In addition, the ML-estimated band gap of Na₀.₅Li₀.₅BrO₃ [P6₃] is 5.7 eV.

Nominal ML-estimated band gap of Ag₂CdGeSe₃Te: 1.3 electronvolts